# Output of a DFT surrogate for real and hypothetical materials

When BaCd6O17V4 (P21) is calculated with ML-r2SCAN, the high-frequency relative permittivity is 4.1.

We ran ML-r2SCAN on Be6BiF21H24N6 (R-3) and found that its ion-clamped dielectric constant (r²SCAN) is 2.1.

When Mn2TeSe (P-6m2) is calculated with ML-r2SCAN, the ion-clamped dielectric constant (r²SCAN) is 10.

We ran ML-HSE06 on C2CaMgO6 (R-3) and found that its high-frequency relative permittivity is 2.6.

When Cs2LiCrF6 (R-3m) is calculated with ML-r2SCAN, the high-frequency relative permittivity is 2.4.

We ran ML-r2SCAN on O17TeTi3Y6 (Pbcn) and found that its high-frequency relative permittivity is 4.7.

We ran ML-r2SCAN+U and HSE06 on Ba2Fe3O7Sr (C2) and found that its high-frequency relative permittivity is 4.8.

When F5V (Pnma) is calculated with ML-r2SCAN and r2SCAN+rVV10, the high-frequency relative permittivity is 2.6.

When LaAgO3 (Ama2) is calculated with ML-HSE06, the high-frequency relative permittivity is 5.2.

When InKS2 (Pna21) is calculated with ML-r2SCAN, the ion-clamped dielectric constant (r²SCAN) is 4.1.

When F18Fr4Li2Tc2Ti (P-3m1) is calculated with ML-r2SCAN, the high-frequency relative permittivity is 2.4.

When SrAl2Ti2O8 (P-3) is calculated with ML-r2SCAN, the high-frequency relative permittivity is 2.9.

We ran ML-HSE06 on AgAuO4Y2 (P-6m2) and found that its high-frequency relative permittivity is 4.4.

We ran ML-r2SCAN on LuSc3Ga2O10 (P21/c) and found that its high-frequency relative permittivity is 4.4.

When NdSnSbO6 (P-31c) is calculated with ML-HSE06, the high-frequency relative permittivity is 3.6.

We ran ML-r2SCAN on Ca3In2As4 (C2/c) and found that its ion-clamped dielectric constant (r²SCAN) is 10.

When O11Ta2Te2 (R-3m) is calculated with ML-r2SCAN, the ion-clamped dielectric constant (r²SCAN) is 4.4.

When Dy9O12Sb4Sc3 (P-1) is calculated with ML-HSE06, the high-frequency relative permittivity is 7.5.

When In2Te5Zn2 (C2) is calculated with ML-r2SCAN, the high-frequency relative permittivity is 9.

We ran ML-r2SCAN+U and HSE06 on As3BaMo4O15 (Cm) and found that its high-frequency relative permittivity is 4.4.

When O9Sr3Tl4 (P2) is calculated with ML-r2SCAN0, the high-frequency relative permittivity is 4.6.

When HfH4GdPO4·H2O (Pc) is calculated with ML-HSE06, the high-frequency relative permittivity is 3.2.

We ran ML-r2SCAN on Ba3I3N8Sc3Zn6 (P-1) and found that its ion-clamped dielectric constant (r²SCAN) is 6.2.

We ran ML-HSE06 on Tl2InTaS5 (I4/mmm) and found that its high-frequency relative permittivity is 8.0.